Surrogate-model predictions

With ML-HSE, we obtain for B on C's site next to interstitial Mn in 4H-SiC in P63mc (remark: shallow levels aren't counted) a charge-state transition level (+/2+) referenced to the VBM of 0.91 eV.